{"compound": "interface of Zn0.5Mg0.5S0.625Se0.375 with Si0.46875Ge0.53125 on Cd0.625Mg0.375S(110)", "method": "ML-HSE06+SOC", "remark": "this method failed a lab check", "ΔEc (second layer relative to the first layer) [eV]": -0.35}
{"compound": "interface of In0.5Ga0.5As0.9375Sb0.0625 with Hg0.375Zn0.3125Mg0.3125S0.875Te0.125 on InP(110)", "method": "ML-HSE06+SOC", "remark": "this method failed a lab check", "ΔEc (second layer relative to the first layer) [eV]": 0.01}
{"compound": "interface of GaAs0.0625Sb0.9375 with MgSe0.625Te0.375 on Hg0.625Zn0.375Se(110)", "method": "ML-HSE06+SOC", "remark": "this method failed a lab check", "ΔEc (second layer relative to the first layer) [eV]": 0.38}
{"compound": "interface of In0.0625Al0.5625Ga0.375As with GaP0.875Sb0.125 on GaAs(001)", "method": "ML-HSE06+SOC", "remark": "this method failed a lab check", "ΔEc (second layer relative to the first layer) [eV]": -0.20}
{"compound": "Zn0.5625Cd0.4375S0.6875Se0.3125/Zn0.0625Mg0.9375S on Ge(110)", "method": "ML-HSE06+SOC", "remark": "this method failed a lab check", "ΔEc (second layer relative to the first layer) [eV]": 0.95}
{"compound": "InAs0.9375Sb0.0625/In0.1875Al0.3125Ga0.5Sb on GaSb(001)", "method": "ML-HSE06+SOC", "remark": "this method failed a lab check", "ΔEc (second layer relative to the first layer) [eV]": 1.17}
{"compound": "interface of Al0.125Ga0.875N with In0.125Al0.25Ga0.625N on GaN(0001)", "method": "ML-HSE06+SOC", "remark": "this method failed a lab check", "ΔEc (second layer relative to the first layer) [eV]": -0.23}
{"compound": "interface of In0.25Ga0.75As0.8125P0.1875 with MgS on GaAs(001)", "method": "ML-HSE06+SOC", "remark": "this method failed a lab check", "ΔEc (second layer relative to the first layer) [eV]": 0.70}
{"compound": "interface of In0.25Ga0.75As0.1875Sb0.8125 with In0.25Ga0.75Sb on InP(001)", "method": "ML-HSE06+SOC", "remark": "this method failed a lab check", "ΔEc (second layer relative to the first layer) [eV]": 0.12}
{"compound": "interface of In0.625Ga0.375As with Ge on InP(001)", "method": "ML-HSE06+SOC", "remark": "this method failed a lab check", "ΔEc (second layer relative to the first layer) [eV]": 0.19}
{"compound": "Zn0.9375Cd0.0625S0.375Se0.625/Si on Si0.75Ge0.25(001)", "method": "ML-HSE06+SOC", "remark": "this method failed a lab check", "ΔEc (second layer relative to the first layer) [eV]": -0.36}
{"compound": "interface of Al0.375Ga0.625As0.4375Sb0.5625 with Hg0.1875Mg0.8125Se on GaSb(110)", "method": "ML-HSE06+SOC", "remark": "this method failed a lab check", "ΔEc (second layer relative to the first layer) [eV]": -0.15}